Approximate values: calculated results with some random noise added.

Checked the approximate r²SCAN top of the highest hop in which the guest moves for V_{Nb}-mediated Mn_{Nb} diffusion in Nb (Im-3m, bcc) and got about 0.63 eV.
Note that the approximate HSE06 top of the highest hop in which the guest moves for V_{O}-mediated S_{O} diffusion in Al2O3 (R-3c, corundum, neutral) (remark: At the highest saddle the closed shell isn't the lowest electronic state) is 5.2 eV.
Note that the approximate r²SCAN top of the highest hop in which the guest moves for V_{Ag}-mediated Sn_{Ag} diffusion in Ag (Fm-3m, fcc) is about 0.85 eV.
The short answer is that the approximate r²SCAN top of the highest hop in which the guest moves for N migration by the vacancy mechanism in SnO (P4/nmm, tetragonal, on O's site, paired with a vacancy of O, charge +1) is about 1.16 eV.
Entry for V_{C}-mediated N_{C} diffusion in SiC (P6_3mc, 4H, -1 charge state): approximate r²SCAN top of the highest hop in which the guest moves = 3.30 eV.
We report the approximate r²SCAN top of the highest hop in which the guest moves for V_{Ti}-mediated Ga_{Ti} diffusion in TiO2 (P4_2/mnm, rutile, -5 charge state) (remark: The guest and the vacancy have formal charges of one sign, so they may repel, and be kept together only by the definition) as about 1.47 eV.
In the approximate r²SCAN description of V_{Pt}-mediated Re_{Pt} diffusion in Pt (Fm-3m, fcc), the top of the highest hop in which the guest moves is about 2.4 eV.
As for Zn migration by the vacancy mechanism in Al (Fm-3m, fcc, on Al's site, paired with a vacancy of Al), the top of the highest hop in which the guest moves with approximate r²SCAN comes out at 0.50 eV.
Note that the approximate HSE06 top of the highest hop in which the guest moves for Ge migration by the vacancy mechanism in TiO2 (P42/mnm, rutile, on Ti's site, paired with a vacancy of Ti, charge -4) is 1.6 eV.
System: V_{O}-mediated F_{O} diffusion in In2O3 (Ia-3, bixbyite, +3 charge state) (remark: The guest and the vacancy have formal charges of one sign, so they may repel, and be kept together only by the definition); functional: approximate r²SCAN; top of the highest hop in which the guest moves: about 0.78 eV.
Turning to V_{La}-mediated Ga_{La} diffusion in La2O3 (P-3m1, hexagonal, -3 charge state), the approximate r²SCAN top of the highest hop in which the guest moves amounts to 1.03 eV.
With exchange and correlation described by approximate r²SCAN, the top of the highest hop in which the guest moves for V_{F}-mediated O_{F} diffusion in YF3 (Pnma, orthorhombic, neutral) is about 0.9 eV.
Modelling V_{P}-mediated N_{P} diffusion in InP (F-43m, zinc-blende, +1 charge state) with approximate r²SCAN, one finds that the top of the highest hop in which the guest moves is 2.40 eV.
Entry for V_{Y}-mediated La_{Y} diffusion in YOF (R-3m, rhombohedral, -3 charge state): approximate r²SCAN top of the highest hop in which the guest moves = 3.35 eV.
Within the approximate r²SCAN approximation, the top of the highest hop in which the guest moves for Mg migration by the vacancy mechanism in W (Im-3m, bcc, on W's site, paired with a vacancy of W) takes the value about 0.33 eV.
